Surrogate-model predictions for materials that may not exist (not calculations).

Eu4Nb24Ru3Pb2 [I-4m2], (114) surface | ML-DFT (PBEsol) | surface energy σ 1.93 J/m^2
non-crystalline 81.7SiO$_{2}$-13La$_{2}$O$_{3}$-5.3B$_{2}$O$_{3}$ (mol%) | ML-r2SCAN meta-GGA (remark: a learned potential made the glass) | static relative permittivity ε<sub>r</sub> 7.6
orthorhombic Sr<sub>2</sub>Bi<sub>3</sub> [Immm], Bi<sub>i</sub> diffusion, path: the easiest | ML-r²SCAN+rVV10 on a learned potential's paths | migration energy 0.08 eV
orthorhombic Sc<sub>2</sub>SbSe [Pmmn] | ML-r²SCAN+rVV10 | modulus of rigidity 49.0 GPa
monolayer MoSi2N4 on NiTe2 | ML-r²SCAN+rVV10 | energy per unit area to separate the interface into unrelaxed slabs 0.29 J/m^2
hexagonal Mg<sub>5</sub>Pt<sub>2</sub> [P6<sub>3</sub>/mmc], (30-31)-oriented surface | ML-r2SCAN meta-GGA | surface energy σ 1.07 J/m^2
fcc Rh, La as a dilute alloying solute | ML-r2SCAN meta-GGA | solution energy E<sub>sol</sub> (elemental solute reference) 0.44 eV
monoclinic Ba<sub>27</sub>Pd<sub>5</sub>O<sub>42</sub> [C2] | ML-r2SCAN meta-GGA | electron effective mass 17.5 m_e
monoclinic Li<sub>3</sub>Y<sub>2</sub>ScS<sub>6</sub> [C2/m], (201)-oriented surface, from the bulk band edges | ML-HSE06 hybrid DFT | ionization potential 5.97 eV
hexagonal LaCu<sub>2</sub>(0001) contact on zinc-blende BeTe(110) | ML-r²SCAN+rVV10 with HSE06 band edges (remark: this method failed a lab check) | Schottky barrier to the conduction band 1.15 eV
amorphous Sr2Al2O5 on GaN | ML-r²SCAN with hybrid band edges (remark: a learned potential made the glass; this method failed a lab check) | conduction band step from the semiconductor to the insulator 1.94 eV
β-Ga<sub>2</sub>O<sub>3</sub>(100) covered by Zr<sub>5</sub>Si<sub>3</sub> | ML-r²SCAN with HSE06 band edges (remark: this method failed a lab check) | Schottky barrier to the conduction band 0.14 eV
Ga<sub>2</sub>AsP(110) covered by ZrVSi | ML-r²SCAN with HSE06 band edges (remark: this method failed a lab check) | Schottky barrier to the conduction band 0.93 eV
hexagonal Na<sub>5</sub>AgP<sub>2</sub> [P6<sub>3</sub>/mmc] | ML-GW (G0W0@r²SCAN) | predicted band gap 1.55 eV
GaZn gate on a-Al<sub>2</sub>O<sub>3</sub> | ML-r2SCAN meta-GGA (remark: a learned potential made the glass; this method failed a lab check) | effective gate work function φ<sub>m</sub>,eff 3.88 eV
InSe [R3m], N on Se's site, in the growth that favours it most | ML-r²SCAN+rVV10 with HSE06 band edges (remark: further charges may be stable) | energy of defect formation with the Fermi level at the gap centre 2.34 eV
CrVS4 [C2] | ML-r²SCAN+rVV10 | effective mass of holes 1.12 m_e
InAs(110) covered by ZrGe<sub>2</sub> | ML-r2SCAN meta-GGA | interfacial energy γ 0.39 J/m^2
In<sub>0.5625</sub>Al<sub>0.4375</sub>As/GaAs<sub>0.4375</sub>Sb<sub>0.5625</sub> heterojunction, strained to InP (001) | ML-HSE06 + SOC (remark: this method failed a lab check) | conduction band step from the first layer to the second layer 0.09 eV
a-Ge<sub>0.27</sub>Si<sub>0.47</sub>As<sub>0.26</sub> | ML-r²SCAN+rVV10 (remark: a learned potential made the glass) | mass density 4.23 g cm⁻³
monoclinic LiCr<sub>2</sub>AgO<sub>7</sub> [C2/m] | ML-r²SCAN+U | formation energy -1.61 eV atom⁻¹
amorphous Zr<sub>0.53</sub>Cu<sub>0.29</sub>Au<sub>0.18</sub> alloy | ML-r2SCAN meta-GGA (remark: a learned potential made the glass; the modulus is about 15% above a fully relaxed glass's) | Young's modulus E 77 GPa
hexagonal Cs<sub>2</sub>S [P6<sub>3</sub>/mmc], (11-21)-oriented surface | ML-r²SCAN+rVV10 | surface energy σ 0.31 J/m^2
P-4m2 InGaP2(100) [zincblende (110)] on C2/c SnNb2O6(100) | ML-r²SCAN+rVV10 (remark: this method failed a lab check) | work of separation W<sub>sep</sub> 0.42 J/m^2